Estimates, from a fitted model

# ML-estimated cell parameter a [ångströms]; ML-estimated polycrystalline bulk modulus [GPa]
SiMn$_{8}$ (space group I4/mmm): 6.94 120
NiCo$_{2}$Ga$_{9}$ (space group P6/mmm): 6.53 110
Dy6V23 (space group Fm-3m): 6.83 100
Y$_{4}$Ge$_{2}$S$_{3}$O$_{7}$ (space group I4$_{1}$/amd): 10.51 110
YbTl$_{2}$ (space group Fd$\bar{3}$m): 6.213 43
Eu$_{3.96}$Sc$_{0.04}$Br$_{6}$O (space group P6$_{3}$mc): 9.72 34
CsHf$_{3}$Si$_{2}$Ta$_{6}$O$_{25}$ (space group P$\bar{3}$1c): 7.45 160
BaLi$_{7.71}$Cd$_{5.29}$ (space group Fm$\bar{3}$c): 11.18 28
MnAlCrO$_{4}$ (space group Fd$\bar{3}$m): 8.12 200
TiC$_{0.94}$Br$_{0.06}$ (space group P$\bar{6}$m2): 4.394 220
Nd$_{3}$AlSe (space group Pm$\bar{3}$m): 5.014 59
Mg$_{2}$Si$_{0.44}$Sn$_{0.55}$Bi$_{0.009}$Te$_{0.001}$ (space group Fm$\bar{3}$m): 6.77 47